Estimated by a model fitted to DFT

formula	functional	remark	ideal work of separation [J m-2]
hcp lutetium(10-10)/tetragonal Ca<sub>4</sub>Sb<sub>2</sub>O(001)	ML-r2SCAN+rVV10	this method failed a lab check: work of separation	1.18
orthorhombic CaNb<sub>2</sub>O<sub>4</sub>(100)/orthorhombic iron diselenide (101)	ML-r2SCAN+rVV10	-	1.22
I4/mcm Zr2Si(101) on I41/amd Mg2NF(100)	ML-r2SCAN+rVV10	this method failed a lab check: work of separation	1.57
Sc(0001) on SrHfO3(001) (orthorhombic perovskite structure)	ML-r2SCAN+rVV10	this method failed a lab check: a work of adhesion's change between two substrates	2.17
hexagonal magnesium(10-11)/h-YInO<sub>3</sub>(10-10)	ML-r2SCAN+rVV10	this method failed a lab check: work of separation	1.87
orthorhombic ruthenium diboride (100)/hexagonal LaGa<sub>2</sub>(10-11)	ML-r2SCAN+rVV10	-	2.47
hexagonal rhenium(0001)/β-TeO<sub>3</sub>(0001)	ML-r2SCAN+rVV10	this method failed a lab check: work of separation	5.61
hexagonal palladium silicide (10-10)/tetragonal Ti<sub>5</sub>Si<sub>4</sub>(101)	ML-r2SCAN+rVV10	-	3.74
Fm-3m HfC(100) on Pnma BaBr2(100)	ML-r2SCAN+rVV10	this method failed a lab check: work of separation	0.42
Ce(111) on Mo-ended MoB2(0001) (rhombohedral MoB2 structure)	ML-r2SCAN+rVV10	this method has passed no lab check, and failed one on pairs that react	3.36
Mo-terminated trimolybdenum silicide (001)/barium(110) interface	ML-r2SCAN+rVV10	this method has passed no lab check, and failed one on pairs that react	1.95
Pm-3m ScPt3(110) on I4/mcm Fe2B(101)	ML-r2SCAN+rVV10	-	4.11
cubic MgAg(100)/silica(100) (P4<sub>1</sub>2<sub>1</sub>2)	ML-r2SCAN+rVV10	this method failed a lab check: work of separation	2.39
cubic xenon(110)/rhombohedral RbLuO<sub>2</sub>(10-14)	ML-r2SCAN+rVV10	-	0.19
hexagonal rhenium(0001)/hexagonal yttrium diboride (11-20)	ML-r2SCAN+rVV10	-	3.78
cubic scandium fluoride (110)/rhombohedral KYS<sub>2</sub>(10-14)	ML-r2SCAN+rVV10	-	0.58
cubic yttrium phosphide (100)/tetragonal zinc tin phosphide (100)	ML-r2SCAN+rVV10	this method failed a lab check: work of separation	0.7
zirconium disilicide (001)/iridium(111) interface	ML-r2SCAN+rVV10	this method has passed no lab check, and failed one on pairs that react	4.33
rock-salt potassium iodide (110)/tetragonal zirconia(100)	ML-r2SCAN+rVV10	-	0.46
Cu(001) on Sr-ended SrZrO3(010) (orthorhombic perovskite structure)	ML-r2SCAN+rVV10	this method failed a lab check: a work of adhesion's change between two substrates	1.03
hexagonal zinc oxide (11-20)/cubic strontium manganite (100)	ML-r2SCAN+rVV10	-	2.74
P63/mmc Nb2AlC(0001) on Pm-3n Nb3Ge(111)	ML-r2SCAN+rVV10	-	4
orthorhombic platinum digermanide (110)/tetragonal yttrium disilicide (001)	ML-r2SCAN+rVV10	-	1.83
L12 NbIr<sub>3</sub>(110)/orthorhombic Ca<sub>3</sub>SiO(001)	ML-r2SCAN+rVV10	this method failed a lab check: work of separation	2.74
zinc-blende zinc telluride (100)/zinc-blende aluminum antimonide (110)	ML-r2SCAN+rVV10	-	0.73
Pm-3m CuAu3(100) on P-43m Cu3NbSe4(100)	ML-r2SCAN+rVV10	this method failed a lab check: work of separation	1.37
R-3m Sr3V2O8(01-15) on I4/mcm AgAuF4(100)	ML-r2SCAN+rVV10	-	0.7
cubic ruthenium aluminide (111)/monoclinic HZO(001) [ferroelectric hafnia (100)]	ML-r2SCAN+rVV10	this method failed a lab check: work of separation	2.11
Fm-3m Al(100) on Fm-3m La(111)	ML-r2SCAN+rVV10	-	2.27
cubic ruthenium aluminide (100)/tetragonal titanium diantimonide (101)	ML-r2SCAN+rVV10	-	4.72
C2/m Nb2Se(001) on Pm-3m LuPd(110)	ML-r2SCAN+rVV10	-	1.72
orthorhombic chrome carbide (100)/double perovskite tricalcium tungstate (10-1)	ML-r2SCAN+rVV10	this method failed a lab check: work of separation	2.04